Output of a DFT surrogate for possibly hypothetical materials.

ML-DFT (r2SCAN) predicts that CAsSe (space group Pca21) has an electronic polarisability of 10 Å³ per formula unit.
ML-r²SCAN+U and HSE06 gives Na2CdBr4 (space group Pbam) an electronic polarisability of 19 Å³ per formula unit.
ML-r²SCAN and HSE06 gives the yttrium titanium oxide Y2TiO5 (space group C2/c) an electronic polarisability of 13 Å³ per formula unit.
ML-hybrid DFT (HSE06) predicts that the strontium nickel oxide SrNi4O5 (space group Pm-3m) has an electronic polarisability of 14 Å³ per formula unit.
ML-hybrid DFT (HSE06) gives the calcium molybdenum oxide Ca2MoO5 (space group P21/c) an electronic polarisability of 12 Å³ per formula unit.
ML-r²SCAN+U and HSE06 gives Ca2NiFe(SO3)4 (space group P-1) an electronic polarisability of 25 Å³ per formula unit.
ML-hybrid DFT (HSE06) predicts that TlIn(BF4)2 (space group P-3) has an electronic polarisability of 14 Å³ per formula unit.
ML-hybrid DFT (HSE06) predicts that Ca3Al2P4 (space group C2/c) has an electronic polarisability of 33 Å³ per formula unit.